{"compound": "monoclinic Gd2Pd4Cu3(001)", "space_group": "C2/m, #12", "method": "ML-RPBE", "adsorption energy of OH by RPBE [eV]": -1.1}